Task: estimate the ML-DD-RSH-CAM result for an Ag vacancy in Ag2Sc2Te3Se [No. 5] (remark: further charges may be stable).
Answer: acceptor ionization energy (0/-1) 0.03 eV

Q: What does ML-HSE06 give for Sb on the Ge site in Hf2GeO6 [No. 14] (remark: further charges may be stable)?
A: The acceptor ionization energy (0/-1) is 4.09 eV.

Task: estimate the ML-r2SCAN+rVV10 with HSE06 band edges result for N on the Te site in Cd3BeTe4 [No. 215] (remark: further charges may be stable).
Answer: acceptor ionization energy (0/-1) 0.10 eV

Task: estimate the ML-DD-RSH-CAM result for a F interstitial in Na3AlF6 [No. 33] (remark: further charges may be stable).
Answer: acceptor ionization energy (0/-1) 5.45 eV